TaCr2 on c-BN(110)
functional: ML-r2SCAN with HSE06 band edges
remark: this method failed a lab check
φBn: 3.05 eV

ZrBi/InGaAs2 (001) interface
functional: ML-r2SCAN with HSE06 band edges
remark: this method failed a lab check
φBn: -0.27 eV

NbAl3 on CdS(0001)
functional: ML-r2SCAN with HSE06 band edges
remark: this method failed a lab check
φBn: -0.15 eV

Ti2Pd3/SiGe (110) interface
functional: ML-r2SCAN with HSE06 band edges
remark: this method failed a lab check
φBn: 0.68 eV

ZrOs on AlN(10-10)
functional: ML-r2SCAN with HSE06 band edges
remark: this method failed a lab check
φBn: 2.45 eV

W5Si3/Si (110) interface
functional: ML-r2SCAN with HSE06 band edges
remark: this method failed a lab check
φBn: 0.54 eV

LaRh2/SiGe (110) interface
functional: ML-r2SCAN with HSE06 band edges
remark: this method failed a lab check
φBn: 0.71 eV

K/O-terminated diamond (001) interface
functional: ML-r2SCAN with HSE06 band edges
remark: this method failed a lab check
φBn: 3.66 eV

HfRh3 on CdS(0001)
functional: ML-r2SCAN with HSE06 band edges
remark: this method failed a lab check
φBn: -0.11 eV

La4Rh3/Si (111) interface
functional: ML-r2SCAN with HSE06 band edges
remark: this method failed a lab check
φBn: 0.36 eV

Yb3Si5/AlN (0001) interface
functional: ML-r2SCAN with HSE06 band edges
remark: this method failed a lab check
φBn: 2.39 eV

YGa2 on diamond(110)
functional: ML-r2SCAN with HSE06 band edges
remark: this method failed a lab check
φBn: 4.14 eV

Y3Si5/ZnO (0001) interface
functional: ML-r2SCAN with HSE06 band edges
remark: this method failed a lab check
φBn: -0.60 eV

Zr2Ga/GaN (000-1) interface
functional: ML-r2SCAN with HSE06 band edges
remark: this method failed a lab check
φBn: 0.80 eV

ErPt2/F-terminated diamond (110) interface
functional: ML-r2SCAN with HSE06 band edges
remark: this method failed a lab check; 4f levels left out
φBn: 0.69 eV

ScZn on α-Ga2O3(0001)
functional: ML-r2SCAN with HSE06 band edges
remark: this method failed a lab check
φBn: -0.10 eV

VZn3 on CdS(000-1)
functional: ML-r2SCAN with HSE06 band edges
remark: this method failed a lab check
φBn: 0.43 eV

Eu/α-Ga2O3 (0001) interface
functional: ML-r2SCAN with HSE06 band edges
remark: this method failed a lab check
φBn: -0.03 eV

YGa6/c-BN (110) interface
functional: ML-r2SCAN with HSE06 band edges
remark: this method failed a lab check
φBn: 2.30 eV

IrSn on CdTe(001)
functional: ML-r2SCAN with HSE06 band edges
remark: this method failed a lab check
φBn: 0.40 eV

TaAl3 on α-Ga2O3(11-20)
functional: ML-r2SCAN with HSE06 band edges
remark: this method failed a lab check
φBn: 0.00 eV

ZrIr2 on 6H-SiC(000-1)
functional: ML-r2SCAN with HSE06 band edges
remark: this method failed a lab check
φBn: 0.98 eV

V2AlC/BeTe (001) interface
functional: ML-r2SCAN with HSE06 band edges
remark: this method failed a lab check
φBn: 1.84 eV

TaIr/Ge (111) interface
functional: ML-r2SCAN with HSE06 band edges
remark: this method failed a lab check
φBn: 0.58 eV

PtSb/ZnTe (110) interface
functional: ML-r2SCAN with HSE06 band edges
remark: this method failed a lab check
φBn: 1.31 eV

Y2C/Si (110) interface, with Sn segregated at the interface
functional: ML-r2SCAN with HSE06 band edges
remark: this method failed a lab check
φBn: 0.39 eV

BaGe on AlAs(001)
functional: ML-r2SCAN with HSE06 band edges
remark: this method failed a lab check
φBn: 0.68 eV

Mo2N/AlN (0001) interface
functional: ML-r2SCAN with HSE06 band edges
remark: this method failed a lab check
φBn: 2.99 eV

Ti5Si3 on H-terminated diamond(111)
functional: ML-r2SCAN with HSE06 band edges
remark: this method failed a lab check
φBn: 4.83 eV

V3Pd/Cd2SeTe (001) interface
functional: ML-r2SCAN with HSE06 band edges
remark: this method failed a lab check
φBn: 0.05 eV

Zr2Ni/diamond (110) interface
functional: ML-r2SCAN with HSE06 band edges
remark: this method failed a lab check
φBn: 4.36 eV

TiB/AlGaN2 (0001) interface
functional: ML-r2SCAN with HSE06 band edges
remark: this method failed a lab check
φBn: 1.14 eV